Neural-network predictions for known or invented materials (not calculations).

With ML-r²SCAN, we obtain for ScMnCoSi2 in P4/nmm a predicted bandgap of 0.0 eV. Calculations on Zr3Pd2O in Cmmm with ML-r²SCAN yield a predicted bandgap of 0.0 eV. With ML-r2SCAN+rVV10, we obtain for CaVSb3 in Pbcm a predicted bandgap of 0.0 eV. Calculations on AlGe2As in Pmm2 with ML-r²SCAN yield a predicted bandgap of 0.5 eV. Calculations on GaTi4SbO12 in R-3m with ML-r2SCANh yield a predicted bandgap of 3.2 eV. With ML-r2SCAN+rVV10, we obtain for Ba3Au3Bi4 in P3m1 a predicted bandgap of 0.0 eV. With ML-r²SCAN, we obtain for In2AuAlF6 in C2/m a predicted bandgap of 1.4 eV. Calculations on SrCuMnN2 in C2 with ML-r²SCAN yield a predicted bandgap of 0.0 eV. With ML-r²SCAN, we obtain for Y3Tm2In12SiSn4Ru3 in Amm2 (remark: 4f levels left out) a predicted bandgap of 0.0 eV. Calculations on NH4RbI2 in I41/amd with ML-r2SCAN+rVV10 yield a predicted bandgap of 4.3 eV. Calculations on InBP2Se8 in P222 with ML-r2SCAN+rVV10 yield a predicted bandgap of 1.8 eV. Calculations on Li4AgI5 in I-4 with ML-r2SCAN+rVV10 yield a predicted bandgap of 4.0 eV. With ML-r²SCAN, we obtain for CuAgP4 in P21/c a predicted bandgap of 0.5 eV. With ML-r²SCAN, we obtain for Y2Mn12Co15Ru4W2 in P4/mmm a predicted bandgap of 0.0 eV. Calculations on PdScBe4 in P1 with ML-r2SCAN+rVV10 yield a predicted bandgap of 0.0 eV. With ML-r²SCAN, we obtain for As2Nd2Si3 in Cmcm (remark: 4f levels left out) a predicted bandgap of 0.0 eV. With ML-r2SCAN+rVV10, we obtain for In15LaN16 in I-43m a predicted bandgap of 0.1 eV. Calculations on MgB4O7 in F-43m with ML-r2SCAN+U yield a predicted bandgap of 7.2 eV. Calculations on InAl2SbAs2 in Cmc21 with ML-r2SCAN+rVV10 yield a predicted bandgap of 1.4 eV. With ML-r2SCAN+U, we obtain for CoMo4CuO12 in P3m1 a predicted bandgap of 0.9 eV. With ML-r²SCAN, we obtain for Al5Ni4Mo2Rh6W3 in P-3m1 a predicted bandgap of 0.0 eV. With ML-r²SCAN, we obtain for RbNaCaLu4O8 in Cmc21 a predicted bandgap of 4.0 eV. Calculations on Ba2Ca2UBiTe8 in P-6m2 with ML-r2SCAN+rVV10 yield a predicted bandgap of 0.1 eV. Calculations on Ni4SnGeSb2 in I4mm with ML-r²SCAN yield a predicted bandgap of 0.0 eV.